The following values are all machine-learning estimates of the named functional's results, rather than calculations or measurements. Some random noise has been added.

Going by estimated r2SCAN+rVV10, the work of separation (relaxed separated slabs minus the joined interface, per unit area, with the impurity on its preferred side) for the Al3Sc (111)-on-MgF2 (110) interface carrying fluorine at an areal density of 2.5 nm^-2 (remark: this method failed a lab check: a work of adhesion's change between two substrates) should be about 0.7 J/m^2.
[estimated DFT (r2SCAN)] The interfacial work of separation (both surfaces relaxed, impurity retained by the one that binds it more strongly) for Rh (001) bonded to corundum-type Ga2O3 (11-20) with boron at 0.45 monolayer coverage in between (remark: not checked against measurements) is 1.3 J/m^2.
Estimated DFT (r2SCAN) predicts the separation energy per unit area (after relaxation, impurity kept on the side that minimizes the energy) for the Ba (110)/N-terminated Ti3AlN (001) boundary decorated with 13.4 manganese atoms per square nanometre (remark: not checked against measurements) to be about 2.0 J/m^2.
Modelling a layer of Nb (110) on a substrate of Ta-terminated tungsten carbide-type TaN (0001) with hydrogen at 5.2 atoms per nm² sandwiched between them (remark: this method has passed no lab check, and failed one on pairs that react) with estimated r2SCAN+rVV10, one finds that the work of separation is 4.3 J/m^2.
Property: relaxed work of separation (impurity left on the energetically preferred surface); system: the Rh (001)/O-terminated PdCoO2 (0001) stack with chlorine at a coverage of 2/3 ML between the layers (remark: not checked against measurements); estimated DFT (r2SCAN) value: 0.07 J/m^2.
The estimated r2SCAN+rVV10 number for the relaxed work of separation of the CuPd (110)/rutile-type GeO2 (110) boundary decorated with 0.88 ML of hydrogen (remark: this method failed a lab check: a work of adhesion's change between two substrates) is 0.97 J/m^2.
In the estimated DFT (r2SCAN) description of an interface holding 1/2 ML of chlorine between RuAl (110) and W-terminated WC (0001) (remark: not checked against measurements), the interfacial work of separation (both surfaces relaxed, impurity retained by the one that binds it more strongly) is 0.2 J/m^2.
As for BaO (001) coated with Co (0001), with 11.8 atoms/nm² of boron at the boundary (remark: this method failed a lab check: a work of adhesion's change between two substrates), the work of separation (relaxed, with the impurity staying on whichever surface gives the lower energy) with estimated r2SCAN+rVV10 comes out at 2.75 J/m^2.
For a system consisting of Sn (100) on PtSi (111) with a sheet density of 5.3e14 sulfur atoms per cm² between them (remark: this method has passed no lab check, and failed one on pairs that react), the estimated r2SCAN+rVV10 relaxed adhesion energy (work per area to split the interface, minimized over which surface keeps the impurity) is 1.2 J/m^2.
For YTaO4 (010) coated with Ir (111), with 11.2 atoms of aluminum per square nanometre at the boundary (remark: not checked against measurements), the work of separation after relaxation at the estimated DFT (r2SCAN) level of theory is 1.3 J/m^2.
For Pb (001) on NiSi (111) with fluorine impurities at 4.4e14 cm⁻² trapped beneath the film (remark: not checked against measurements), the relaxed separation work at the estimated DFT (r2SCAN) level of theory is 0.80 J/m^2.
In the estimated r2SCAN+rVV10 description of the Ru (0001)/NbC (001) interface after the addition of 7.8 atoms of boron per square nanometre (remark: this method has passed no lab check, and failed one on pairs that react), the relaxed adhesion energy (work per area to split the interface, minimized over which surface keeps the impurity) is 4.20 J/m^2.
